Within ML-r2SCAN, RuSnTl₂K₂F₁₆ (No. 115) is found to have a ΔE_f of -2.4 eV/atom.
Within ML-r2SCAN, RhMg₂NaH₈ (No. 164) is found to have a hole effective mass m_p* of 0.9 m_0.
two-layer VS was studied in ML-r²SCAN+rVV10 (remark: this method failed a lab check), where its work of separation W_sep equals 0.40 J/m2.
the Sn₉Hf₃Cs₂N₂O₂₂(100) surface (No. 1) was studied in ML-r2SCAN, where its VBM depth below vacuum equals 5.0 eV.
monocalcium gallate (No. 36) (at 300 K) was studied in ML-r2SCAN, where its k_L (no isotope scattering) equals 3 W m-1 K-1.
Within ML-r2SCAN, the FeW₅Nb₆(121) surface (No. 71) is found to have a surface energy per unit area of 3.0 J/m2.
Within ML-r2SCAN, SnPb₄S₅ (No. 139) is found to have an ε_s of 204.
Within ML-r2SCAN, the Zn₂Cu₃Ti₄(100) surface (No. 12) is found to have a vacuum work function of 4.0 eV.
a HfO₂(100) [Pca2₁]/CdCN₂(112̄0) [R3̄m] stack was studied in ML-r²SCAN+rVV10 with HSE06 band edges, where its ΔE_v (HfO₂ relative to CdCN₂) equals -1.9 eV.
Be_B in Bi₂SrB₄O₁₀ (No. 14) (in the growth that favours it most) was studied in ML-r²SCAN with HSE06 band edges (remark: further charges may be stable), where its formation energy ΔE_f with the Fermi level at the center of the bandgap equals 0.1 eV.
Within ML-r²SCAN+rVV10 with HSE06 band edges, Si_P in indium monophosphide (No. 216) (in the growth that favours it most) (remark: further charges may be stable) is found to have a formation energy ΔE_f with the Fermi level at the center of the bandgap of 1.0 eV.
Within ML-r2SCAN, the (210) surface of Co3GaN (Pm-3m) is found to have a surface energy per unit area of 1.7 J/m2.
Mn₃CaY₄O₁₂ (No. 2) was studied in ML-r²SCAN+U, where its average electron effective mass equals 1.1 m_0.
Within ML-r²SCAN+rVV10 with HSE06 band edges, P4/mmm FePt(001) on Pnma Sr3SiO(010) (remark: this method failed a lab check) is found to have a Schottky barrier Φ_n of 0.9 eV.
Within ML-r2SCAN, PtSn7 (Fm-3m) is found to have an electron-phonon resistivity at 300 K of 22 uOhm cm.
Within ML-HSE06, the scandium dioxide(110) surface (No. 12) (from the bulk band edges) is found to have a VBM depth below vacuum of 6.8 eV.
molybdomenite (lead(II) selenite) was studied in ML-r2SCAN, where its ε_s equals 32.
Within ML-HSE06, Mn₄Zr₂P₃S (No. 139) is found to have an estimated VBM–CBM gap of 0.0 eV.
amorphous Sr₀.₆₄Si₀.₃₃Al₀.₀₃O₀.₄₄N₀.₆ was studied in ML-r2SCAN (remark: a learned potential made the glass), where its static dielectric constant equals 14.
Y5As4S (I4/m) was studied in ML-r²SCAN+D4, where its ΔE_f equals -2.0 eV/atom.
Within ML-r²SCAN with HSE06 band edges, K_I in Ba₂KIO₆ (No. 148) (remark: further charges may be stable) is found to have a charge-state transition level (+/0) referenced to the VBM of 1.5 eV.
Within ML-r²SCAN+rVV10, amorphous Co57Ca35Zr8 oxide (remark: a learned potential made the glass) is found to have an energy of formation of -2.4 eV/atom.
amorphous In₂O₃-PbO-Al₂O₃ (42.5 mol% PbO and 5.5 mol% Al₂O₃, balance In₂O₃) was studied in ML-r²SCAN+rVV10 (remark: a learned potential made the glass), where its density equals 7.1 g/cm^3.
Within ML-r²SCAN+U, MnNaC₂O₆ (No. 2) is found to have a hole effective mass m_p* of 8 m_0.
Within ML-r2SCAN, amorphous Zn70Sb18W12 oxide (remark: a learned potential made the glass) is found to have a static dielectric constant of 15.
Within ML-r2SCAN, the AlSb(001)/Ta₂B interface is found to have an interfacial energy of 1.5 J/m2.
Within ML-r2SCAN, NbRbSBr₄ (No. 85) is found to have an optical dielectric constant calculated with r2SCAN of 3.9.
Mg₂Pd₂Li (No. 166) was studied in ML-r2SCAN, where its ΔE_f equals -0.5 eV/atom.
Within ML-HSE06, Mo_As in iron(III) arsenate (No. 152) (remark: further charges may be stable) is found to have a charge-state transition level (+/0) referenced to the VBM of 3.4 eV.
Ca₂Sr₂Ba₂At₇Cl₄F (No. 49) was studied in ML-r2SCAN, where its ΔE_f equals -2.3 eV/atom.
Within ML-r2SCAN, Pt-doped Ir at 750 K is found to have a GB segregation free energy of -0.3 eV.
Within ML-r²SCAN+rVV10, PbS(100) [Fm3̄m] on top of BaSnO₃(110) [Pm3̄m], coincidence cell 3 (remark: this method failed a lab check) is found to have a W_sep of 0.7 J/m2.